{"compound": "K2ReO3", "space_group": "P63/mcm", "system": "at 300 K", "method": "ML-r2SCAN meta-GGA", "phonon thermal diffusivity [mm²/s]": 0.78}
{"compound": "cubic Na3AsSe3", "space_group": "P2_13, #198", "system": "at 300 kelvin", "method": "ML-r2SCAN+rVV10", "phonon thermal diffusivity [mm²/s]": 0.324}
{"compound": "orthorhombic ScWN3", "space_group": "Cmcm, #63", "system": "at 300 kelvin", "method": "ML-r2SCAN meta-GGA", "phonon thermal diffusivity [mm²/s]": 6.2}
{"compound": "Ba3Ta2O8", "space_group": "R-3m", "system": "at 300 K", "method": "ML-r2SCAN meta-GGA", "phonon thermal diffusivity [mm²/s]": 0.58}
{"compound": "trigonal LaMnIrO6", "space_group": "P-31c, #163", "system": "at 300 kelvin", "method": "ML-r2SCAN meta-GGA", "phonon thermal diffusivity [mm²/s]": 2.01}
{"compound": "K2Na2Eu4Ta2O13", "space_group": "C2/c", "system": "at 300 K", "method": "ML-r2SCAN meta-GGA", "phonon thermal diffusivity [mm²/s]": 1.06}
{"compound": "hexagonal Y3AgSnS7", "space_group": "P6_3, #173", "system": "at 300 kelvin", "method": "ML-r2SCAN meta-GGA", "phonon thermal diffusivity [mm²/s]": 0.59}
{"compound": "cubic CaTe2", "space_group": "Pa-3, #205", "system": "at 300 kelvin", "method": "ML-r2SCAN meta-GGA", "phonon thermal diffusivity [mm²/s]": 1.06}
{"compound": "trigonal Tl2SeO3", "space_group": "P-3, #147", "system": "at 300 kelvin", "method": "ML-r2SCAN meta-GGA", "phonon thermal diffusivity [mm²/s]": 0.337}
{"compound": "trigonal La2WO6", "space_group": "P-31m, #162", "system": "at 300 kelvin", "method": "ML-r2SCAN meta-GGA", "phonon thermal diffusivity [mm²/s]": 1.27}
{"compound": "hexagonal Cd3Si8Ge3Se24", "space_group": "P6_3, #173", "system": "at 300 kelvin", "method": "ML-r2SCAN+rVV10", "phonon thermal diffusivity [mm²/s]": 0.53}
{"compound": "monoclinic Na2PtS3", "space_group": "C2/m, #12", "system": "at 300 kelvin", "method": "ML-r2SCAN+rVV10", "phonon thermal diffusivity [mm²/s]": 2.29}
{"compound": "tetragonal MgSc4ZnO8", "space_group": "I-4m2, #119", "system": "at 300 kelvin", "method": "ML-r2SCAN+U", "phonon thermal diffusivity [mm²/s]": 5.3}
{"compound": "monoclinic NiCoAs4O12", "space_group": "C2/c, #15", "system": "at 300 kelvin", "method": "ML-r2SCAN+U", "phonon thermal diffusivity [mm²/s]": 1.89}
{"compound": "monoclinic CaGe3BiO6", "space_group": "C2/m, #12", "system": "at 300 kelvin", "method": "ML-r2SCAN meta-GGA", "phonon thermal diffusivity [mm²/s]": 1.21}
{"compound": "orthorhombic Zn5Ga4SeS10", "space_group": "Fmm2, #42", "system": "at 300 kelvin", "method": "ML-r2SCAN+rVV10", "phonon thermal diffusivity [mm²/s]": 6.4}